{"formula": "Zr2Ti4In3N3", "sg": "C2/c, no. 15", "xc": "ML-r2SCAN meta-GGA", "predicted band gap [eV]": 0.00}
{"formula": "In3Ru2(310) surface", "sg": "P4132, no. 213", "xc": "ML-r2SCAN meta-GGA", "work function [eV]": 4.25}
{"formula": "glassy As-Te (49 at.% Te, balance As)", "xc": "ML-r²SCAN+D3", "remark": "a learned potential made the glass", "formation energy [eV/atom]": 0.12}
{"formula": "Ba2In7Ga7Ge3", "sg": "P-3m1, no. 164", "xc": "ML-r2SCAN meta-GGA", "energy of formation [eV/atom]": -0.20}
{"formula": "BaCaLa2W2O8F6", "sg": "P21/c, no. 14", "xc": "ML-HSE06 hybrid DFT", "electronic permittivity": 3.23}
{"formula": "Ca2YAl3Hf2O12", "sg": "I41/acd, no. 142", "xc": "ML-r²SCAN+U", "shear modulus [GPa]": 86}
{"formula": "Al2Ga3Ni5Pt8", "sg": "C2/m, no. 12", "xc": "ML-r2SCAN meta-GGA", "plasma frequency [eV]": 3.58}
{"formula": "Mo4Ni2C", "sg": "Fd-3m, no. 227", "xc": "ML-r2SCAN meta-GGA", "predicted band gap [eV]": 0.00}
{"formula": "Sr2MgIn(123) surface", "sg": "Immm, no. 71", "xc": "ML-r2SCAN meta-GGA", "surface energy [J/m2]": 0.55}
{"formula": "Li8Zr3Hg2F24", "sg": "P1, no. 1", "xc": "ML-r2SCAN meta-GGA", "electronic permittivity by r2SCAN": 2.40}
{"formula": "crystalline Ta3Al on top of a-SiO2", "xc": "ML-r2SCAN meta-GGA", "remark": "a learned potential made the glass", "unrelaxed work of separation [J/m²]": 2.38}
{"formula": "KLi2LaSb2", "sg": "P-3m1, no. 164", "xc": "ML-r²SCAN+rVV10", "remark": "without LO-TO splitting", "top optical phonon [cm-1]": 341}